Estimated by a model fitted to DFT

{"compound": "diamond cubic Si", "space_group": "Fd-3m", "system": "Ag on Si's site next to S on Si's site", "method": "ML-estimated HSE06", "remark": "shallow levels aren't counted", "transition level above valence band (+2/+1) [eV]": 0.02}
{"compound": "hafnon (HfSiO4)", "system": "Nb replacing Si paired with La replacing Hf", "method": "ML-predicted HSE06", "remark": "shallow levels aren't counted", "transition level above valence band (+2/+1) [eV]": 0}
{"compound": "anatase TiO2", "system": "vacancy-assisted diffusion of substitutional Zn on Ti sites, q=-6", "method": "ML-estimated r2SCAN", "migration barrier [eV]": 2.02}
{"compound": "bixbyite In2O3", "space_group": "Ia-3", "system": "C on O's site next to interstitial Mn", "method": "ML-predicted HSE06", "binding energy (positive if they attract) (Fermi level at the host's own trapped hole's level) [eV]": -4.68}
{"compound": "monoclinic HfO2", "space_group": "P21/c", "system": "vacancy of O next to interstitial Co", "method": "ML-predicted HSE06", "binding energy (positive if they attract) (between neutral defects) [eV]": 0.98}
{"compound": "gallium nitride (GaN)", "system": "Sc replacing Ga paired with Ca replacing Ga", "method": "ML-HSE06", "binding energy (positive if they attract) (Ca_Ga(+1) + Sc_Ga(0) → Ca_Ga–Sc_Ga(+1)) [eV]": 0.07}
{"compound": "aluminum nitride (AlN)", "system": "P replacing Al paired with Mn replacing Al", "method": "ML-HSE06", "remark": "shallow levels aren't counted", "transition level below conduction band (+1/-1) [eV]": 1.26}
{"compound": "monoclinic ZrO2", "space_group": "P21/c", "system": "Ca on Zr's site next to S on O's site", "method": "estimated HSE06", "binding energy (positive if they attract) (between neutral defects) [eV]": 2.84}
{"compound": "corundum (Al2O3)", "system": "Li interstitial paired with Ti replacing Al", "method": "ML-predicted HSE06", "remark": "shallow levels aren't counted", "transition level above valence band (0/-2) [eV]": 7.86}
{"compound": "α-quartz SiO2", "space_group": "P3221", "system": "F on O's site next to interstitial Na", "method": "ML-HSE06", "binding energy (positive if they attract) (between neutral defects) [eV]": 4.2}
{"compound": "zinc telluride (ZnTe)", "system": "Co interstitial paired with P replacing Te", "method": "ML-estimated HSE06", "binding energy (positive if they attract) (between neutral defects) [eV]": 2.66}
{"compound": "HfZrO4", "space_group": "Pc", "system": "N on O's site next to Zn on Hf's site, an ordered alloy", "method": "ML-estimated HSE06", "remark": "shallow levels aren't counted", "transition level above valence band (+2/+1) [eV]": 1.85}